# Approximate values from a learned model for materials that may not exist (not first-principles results)

amorphous 77.3SrO–10.5Al2O3–7.7HfO2–4.4ZrO2 (mol%) by ML-r²SCAN with HSE06's shift (remark: a learned potential made the glass; this method failed a lab check) -> predicted Tauc gap 4.58 eV
amorphous 38.6Ta2O5–25.8BaO–12.9Nb2O5–22.7TiO2 (mol%) by ML-r²SCAN with HSE06's shift (remark: a learned potential made the glass; this method failed a lab check) -> predicted Tauc gap 4.42 eV
a-Ge49As29Te22 by ML-r²SCAN with HSE06's shift (remark: a learned potential made the glass; this method failed a lab check) -> predicted Tauc gap 0.36 eV
amorphous 78Ga2O3–22Ta2O5 (mol%) by ML-r²SCAN with HSE06's shift (remark: a learned potential made the glass; this method failed a lab check) -> predicted Tauc gap 4.41 eV
amorphous 64.6TiO2–12.8Ta2O5–9.1Sc2O3–13.4ZrO2 (mol%) by ML-r²SCAN with HSE06's shift (remark: a learned potential made the glass; this method failed a lab check) -> predicted Tauc gap 4.22 eV
amorphous Sc61Co39 oxide by ML-r²SCAN with HSE06's shift (remark: a learned potential made the glass; this method failed a lab check) -> predicted Tauc gap 4.12 eV
amorphous Ge31Sb25Te35S9 by ML-r²SCAN with HSE06's shift (remark: a learned potential made the glass; this method failed a lab check) -> predicted Tauc gap 0.42 eV
amorphous Si38W38Al24 oxynitride with 50% N by ML-r²SCAN with HSE06's shift (remark: a learned potential made the glass; this method failed a lab check) -> predicted Tauc gap 3.45 eV
a-Hf0.49Ga0.21Si0.17Zr0.13O0.758N0.758 by ML-r²SCAN with HSE06's shift (remark: a learned potential made the glass; this method failed a lab check) -> predicted Tauc gap 3.40 eV
amorphous 69.4GeO2–16.3ZrO2–12.2TiO2–2Nb2O5 (mol%) by ML-r²SCAN with HSE06's shift (remark: a learned potential made the glass; this method failed a lab check) -> predicted Tauc gap 4.81 eV
amorphous Si66B23Al9Na2 oxide by ML-r²SCAN with HSE06's shift (remark: a learned potential made the glass; this method failed a lab check) -> predicted Tauc gap 7.70 eV
amorphous 75.4Nb2O5–24.6BaO (mol%) by ML-r²SCAN with HSE06's shift (remark: a learned potential made the glass; this method failed a lab check) -> predicted Tauc gap 4.23 eV
amorphous Si24Sn5Te71 by ML-r²SCAN with HSE06's shift (remark: a learned potential made the glass; this method failed a lab check) -> predicted Tauc gap 0.89 eV
amorphous 64HfO2–36MgO (mol%) by ML-r²SCAN with HSE06's shift (remark: a learned potential made the glass; this method failed a lab check) -> predicted Tauc gap 5.59 eV
amorphous 57BaO–43GeO2 (mol%) by ML-r²SCAN with HSE06's shift (remark: a learned potential made the glass; this method failed a lab check) -> predicted Tauc gap 4.61 eV
amorphous Hf49P29Si22 oxide by ML-r²SCAN with HSE06's shift (remark: a learned potential made the glass; this method failed a lab check) -> predicted Tauc gap 6.13 eV
amorphous 56Bi2O3–38Y2O3–6B2O3 (mol%) by ML-r²SCAN with HSE06's shift (remark: a learned potential made the glass; this method failed a lab check) -> predicted Tauc gap 3.31 eV
amorphous 25Ta2O5–43.7CaO–21.2TiO2–10ZnO (mol%) by ML-r²SCAN with HSE06's shift (remark: a learned potential made the glass; this method failed a lab check) -> predicted Tauc gap 4.60 eV
a-Si0.92Al0.08O1.001N0.64 by ML-r²SCAN with HSE06's shift (remark: a learned potential made the glass; this method failed a lab check) -> predicted Tauc gap 5.39 eV
amorphous La55B33Sr6P6 oxide by ML-r²SCAN with HSE06's shift (remark: a learned potential made the glass; this method failed a lab check) -> predicted Tauc gap 5.76 eV
amorphous As25Ga46S29 by ML-r²SCAN with HSE06's shift (remark: a learned potential made the glass; this method failed a lab check) -> predicted Tauc gap 1.39 eV
amorphous Si79Ca21 oxynitride with 20% N by ML-r²SCAN with HSE06's shift (remark: a learned potential made the glass; this method failed a lab check) -> predicted Tauc gap 5.76 eV
amorphous 61.5ZrO2–28.2La2O3–10.3PbO (mol%) by ML-r²SCAN with HSE06's shift (remark: a learned potential made the glass; this method failed a lab check) -> predicted Tauc gap 4.30 eV
amorphous 79.5ZrO2–17.5Nb2O5–3Ta2O5 (mol%) by ML-r²SCAN with HSE06's shift (remark: a learned potential made the glass; this method failed a lab check) -> predicted Tauc gap 4.40 eV